ML estimates for possibly hypothetical materials (not calculations):

[ML-r²SCANh] tetragonal AgGeSb2Se2 (No. 121): heat of formation = -0.10 eV/atom
[ML-DFT (r2SCAN)] monoclinic Ti2PO6 (No. 7): heat of formation = -2.95 eV/atom